ML-r²SCAN+rVV10 gives melt-quenched amorphous Ge₄₉Se₃₃Ta₁₁Sb₇ (remark: a learned potential made the glass) a mass density of 5.78 g cm⁻³.
ML-DFT-r2SCAN predicts that a-Fe₆₇B₂₃Co₁₀ (remark: a learned potential made the glass) has a mass density of 7.42 g cm⁻³.